Provenance: each value below was estimated by a machine-learned model emulating the named method, and none was calculated or measured. Some random noise has been added.

According to ML-predicted DFT-HSE06, the association energy (neutral defects, positive if bound) for the Sb_In–Cu_In complex in CuAu-I ordered In₀.₅Ga₀.₅As (P4̄m2, tetragonal, an ordered alloy) equals about 1.11 eV.
For reference, the ML-predicted DFT-r2SCAN interfacial work of separation for the interface between Tl(0001) and MoSi2(101) containing an amount of Al equivalent to 0.22 ML (remark: not checked against measurements) is 1.08 J m-2.
According to ML-predicted DFT-HSE06, the total vacancy-dopant binding energy for a monovacancy with two Bi and two Mg substituted in its first shell in germanium (remark: all defects neutral) equals 5.9 eV.
For a monovacancy with one Bi and two B substituted in its first shell in α-germanium, we find the ML-predicted DFT-HSE06 total binding energy (neutral cluster relative to all its separate neutral parts, positive if bound) to be 2.4 eV.
For Br on Si's site next to Y on Si's site in diamond cubic Si (Fd-3m), we find the ML-predicted DFT-HSE06 binding energy for neutral defects (isolated defects minus complex) to be about 3.6 eV.
Using ML-predicted DFT-r2SCAN, we find that the interfacial work of separation for the Al3Sc(111)/Ta2C(01-11) interface after the addition of 2.3 atoms/nm² of Al (remark: not checked against measurements) is about 2.4 J m-2.
In the case of Si-I containing the C interstitial attached to the vacancy-dopant cluster Ge3V, the interstitial detachment energy (cost of moving the added interstitial far from the cluster, all species neutral) from ML-predicted DFT-HSE06 is about 5.5 eV.
Evaluating the segregation energy per dopant atom for P substituting for Ge at the Lu3Si5 (AlB2 type with ordered vacancies)/Ge(111) interface (remark: an idealized interface) with ML-predicted DFT-r2SCAN gives -1.6 eV.
Going by ML-predicted DFT-r2SCAN, the segregation energy (dopant energy at the best interface site minus that inside the semiconductor) for one Be atom in place of a host Si atom located at the SiGe3(001)/a-Hf0.7Ga0.3O1.85 boundary (remark: an idealized interface; a learned potential made the glass) should be -0.6 eV.
For reference, the ML-predicted r2SCAN+rVV10 interfacial work of separation (both surfaces relaxed, impurity retained by the one that binds it more strongly) for TiAl(101) on BeAl2O4(101) with N at a dose of 6.2e14 cm^-2 trapped beneath the film (remark: this method failed a lab check: a work of adhesion's change between two substrates) is about 1.99 J m-2.
